Approximate values from a learned model for possibly hypothetical materials

Calculations on In$_9$La$_3$O$_{24}$U$_2$ in P$\bar{1}$, triclinic with ML-r²SCAN yield a static dielectric constant κ of 18.9.

Calculations on PdSbY in P6$_3$mc, hexagonal with ML-r2SCAN+rVV10 yield a bulk modulus B$_0$ of 98 GPa.

With ML-r²SCAN, we obtain for the (120) facet of Be$_3$MgS$_4$ in Pmn2$_1$, orthorhombic a surface energy σ of 0.54 J/m^2.

With ML-r2SCAN+U, we obtain for CoCr$_3$Ge$_4$Li$_2$O$_{16}$ in C2/c, monoclinic a bulk modulus B$_0$ of 151 GPa.

Calculations on Ba5LuZrHSeO11 in I-42m with ML-HSE06 yield an ε$_∞$ of 3.82.

Calculations on the (11$\bar{2}$) facet of Hf$_4$NO in P2$_1$/c, monoclinic with ML-r2SCAN+rVV10 yield a vacuum work function of 3.73 eV.

Calculations on amorphous Sb61Y8Te31 with ML-r2SCAN+rVV10 (remark: a learned potential made the glass) yield an energy of formation from the elements of -0.11 eV/atom.

Calculations on the CoSi$_2$(110)–1L arsenene interface with ML-r2SCAN+rVV10 with HSE06 band edges (remark: this method failed a lab check) yield an electron injection barrier of 0.74 eV.